# Approximate values from a learned model for known or invented materials (not first-principles results)

We ran ML-r²SCAN on the (311) surface of Ba4Ir3C5 (space group C2/m) and found that its hydrogen adsorption energy calculated with the r²SCAN functional is -0.72 eV.
We ran ML-r²SCAN on Hg in Rh at 800 K and found that its GB segregation free energy is -0.69 eV.
When Sr2Ti3O9 (space group I23, no. 197) is calculated with ML-HSE06, the predicted bandgap is 3.43 eV.
When the Al0.9375In0.0625As–In0.9375Ga0.0625As0.125P0.875 heterointerface, strained to InP (001) is calculated with ML-HSE06+SOC (remark: this method failed a lab check), the conduction band offset ΔE_c (positive if lower in In0.0625Al0.9375As) is -0.44 eV.
When a vanadium-on-manganese substitution in Mn2CdTe3 (space group Cc, no. 9) is calculated with ML-r2SCAN+rVV10 with HSE06 band edges (remark: further charges may be stable), the (+1/0) defect level above the top of the valence band is 0.94 eV.
We ran ML-r²SCAN on the Cu(Mg) alloy at 600 K and found that its GB segregation free energy is -0.46 eV.
We ran ML-PBEsol on Sb2SnSi3 (space group Pmmn, no. 59) and found that its resistivity ρ at 300 K is 24.2 μΩ·cm.
We ran ML-r²SCAN on SmFe2NiB11C (space group I-42m, no. 121) and found that its formation energy is -0.25 eV/atom.